Machine-learning estimates for real and hypothetical materials (not simulated directly):

ML-r²SCAN gives C16H24N2NiO10S2 [P-1] a r2SCAN electronic dielectric constant of 2.91. ML-r²SCAN gives the (100) surface of CeIrO3 [Pnma] (from the bulk band edges) an IP of 4.13 eV. an ML model of a dielectric-dependent hybrid + spin-orbit coupling predicts that the YGaO3/NaSbO3 heterojunction, coherently strained to (001)-oriented Ba0.5Ca0.5Hf0.75Ge0.25O3 (remark: this method failed a lab check) has a VBM of YGaO3 relative to NaSbO3 of 0.50 eV. ML-r²SCAN+rVV10 predicts that Pd(001) on Ti-ended Ti2AlN(0001) (211 MAX structure) (remark: this method failed a lab check) has an ideal work of separation of 5.92 J m⁻². ML-r²SCAN gives La2ErO4Br [P4/mmm] a high-frequency relative permittivity of 4.12. ML-r²SCAN+rVV10 with HSE06 band edges predicts that P42/nmc ZrO2(001) on Pnma MoO3(100) has a VBM of ZrO2 relative to MoO3 of 1.27 eV. ML-r²SCAN+rVV10 predicts that amorphous Al83O17 oxide (remark: a learned potential made the glass) has a material density of 3.29 g cm⁻³. ML-r²SCAN+rVV10 predicts that W(110)/TeO2(101) (paratellurite structure) (remark: this method failed a lab check) has an ideal work of separation of 2.99 J m⁻². ML-HSE predicts that a (30-1)-oriented surface of SnCa2SbAs [P21] (from the bulk band edges) has an IP of 4.15 eV. ML-r²SCAN predicts that amorphous Ni70Hf30 (remark: a learned potential made the glass) has a material density of 11.67 g cm⁻³. ML-r²SCAN gives ZrMgAs [C2/m] a shear modulus of 41.7 GPa. ML-r²SCAN gives Pt5Zn2AlCa3Ba4 [R3m] an E_form of -0.76 eV/atom.